Formula & Symmetry & System & Functional & Remark & Result \\
\hline
Y5BiSb4 (121) & I4/m, no. 87 & - & ML-RPBE & - & RPBE adsorption energy of O -0.39 eV \\
Ag2BaSiSe4 & I-4 & Se on Si's site & ML-r2SCAN with HSE06 band edges & further charges may be stable & (−1/0) defect level above the top of the valence band 0.76 eV \\
Er3Si5 on GaAs(001) & - & - & ML-DFT-r2SCAN & - & areal energy density of the interface -0.01 J m-2 \\
Pd3Ba on amorphous Al2O3 & - & - & ML-DFT-r2SCAN & a learned potential made the glass; this method failed a lab check & Φ_m,eff 3.71 eV \\
Sc3Zn2In3N2 & Pmn21, no. 31 & - & ML-DFT-r2SCAN & - & G 46.7 GPa \\
CrSi/InP(001) contact & - & - & ML-DFT-r2SCAN & - & areal energy density of the interface 1.51 J m-2 \\
ZrPdNiZn & I-4m2, no. 119 & - & ML-DFT-r2SCAN & - & G 41.5 GPa \\
Ta(110)/tetragonal BaTiO3(100) stack & - & - & ML-r2SCAN+rVV10 with HSE06 band edges & this method failed a lab check & electron injection barrier 0.14 eV \\
Be2ZrO4 & Fd-3m, no. 227 & neutral Zr vacancy, Zr-rich & ML-DFT-r2SCAN & - & defect formation enthalpy ΔH_f 14.84 eV \\
Mo2CrRh9 & P4/mmm, no. 123 & - & ML-DFT-r2SCAN & - & Drude plasma energy ħΩ_p 4.96 eV \\
Li3BP2O8 & P-1 & - & ML-DFT-HSE06 & - & estimated E_gap 8.28 eV \\
ScAl13N14 & P3, no. 143 & - & ML-DFT-r2SCAN & without LO-TO splitting & highest optical phonon frequency at Γ 814 cm-1 \\